Estimates, from a fitted model

For each compound: ML-estimated melting point [K]; ML-estimated average volume per atom [Å³]
Sb4Se: 800 29.2
AlCdInTe4: 1100 33.0
RbHSe: 580 27.7
K3LaBr6: 900 36.8
Tb26Ir8In9: 1400 25.7
Cs6Bi2Au3Br21: 710 36.4
AlCu11Pt10: 1400 13.42
CsSbP2S6: 810 26.4
K10Cd3I16: 730 41.0
CdZrBr6: 830 30.9
Sc5Ge3 (P63/mcm): 2300 20.0
TlH2N: 460 14.34
ClCr2: 1300 15.82
RbErCl4: 990 31.0
CoI3: 560 33.9
SbSeCl: 660 26.8